Compound  Method  Remark  Result
film of cubic Si(110) on cubic BaSnO₃(110)  ML-r2SCAN+rVV10 with HSE06 band edges  -  valence band step from BaSnO₃ to Si 2.84 eV
film of monoclinic As₂S₃(010) on fluorite CaF₂(111)  ML-r2SCAN+rVV10 with HSE06 band edges  -  valence band step from CaF₂ to As₂S₃ 3.43 eV
film of orthorhombic Ta₃N₅(001) on tetragonal BaTiO₃(100)  ML-r2SCAN+rVV10 with HSE06 band edges  -  valence band step from BaTiO₃ to Ta₃N₅ 1.53 eV
film of zinc-blende ZnTe(110) on β-Ag₂MoO₄(110)  ML-r2SCAN+rVV10 with HSE06 band edges  -  valence band step from Ag₂MoO₄ to ZnTe 1.31 eV
film of orthorhombic Bi₂O₂S(110) on cubic C(111)  ML-r2SCAN+rVV10 with HSE06 band edges  -  valence band step from C to Bi₂O₂S 0.58 eV
P-3m1 SnS2(0001) on R-3c In2S3(0001)  ML-r2SCAN+rVV10 with HSE06 band edges  -  valence band step from In₂S₃ to SnS₂ -0.42 eV
P-4m2 AlInAs2(001) [zincblende (100)] on Cmc21 Mg2PN3(100), fit 2  ML-r2SCAN+rVV10 with HSE06 band edges  -  valence band step from Mg₂PN₃ to AlInAs₂ 0.98 eV
film of cubic LiCl(100) on monoclinic V₂O₅(001)  ML-r2SCAN+rVV10 with HSE06 band edges  -  valence band step from V₂O₅ to LiCl 1.62 eV
film of orthorhombic MoO₃(100) on cubic PbS(100)  ML-r2SCAN+rVV10 with HSE06 band edges  -  valence band step from PbS to MoO₃ -2.90 eV
film of rhombohedral CuAlO₂(01-12) on rhombohedral RbDyO₂(0001)  ML-r2SCAN+rVV10 with HSE06 band edges  4f levels left out  valence band step from RbDyO₂ to CuAlO₂ -2.42 eV
film of orthorhombic LaGaO₃(100) on tetragonal Pb₂ZrTiO₆(110) [perovskite (100)]  ML-r2SCAN+rVV10 with HSE06 band edges  -  valence band step from Pb₂ZrTiO₆ to LaGaO₃ -1.17 eV
film of cubic PbS(100) on cubic In₂O₃(100)  ML-r2SCAN+rVV10 with HSE06 band edges  -  valence band step from In₂O₃ to PbS 2.89 eV